ML-r2SCAN gives MnNiP2 (Pmn21, No. 31) a predicted band gap of 0.00 eV. ML-r2SCAN+rVV10 predicts that PrRhO2(OH)2 (Pnma, No. 62) (remark: 4f levels left out) has a predicted band gap of 1.73 eV.